Machine-learning estimates, not calculations

We ran surrogate r2SCAN+rVV10 on the HfSiO₄(100)–Ir(111) interface (remark: this method failed a lab check: a work of adhesion's change between two substrates) and found that its ideal work of separation (W_sep) is 1.37 J m⁻². We ran surrogate r2SCAN+rVV10 on Mo₃Al₂C(100)/Ir(110) and found that its separation work is 5.45 J m⁻².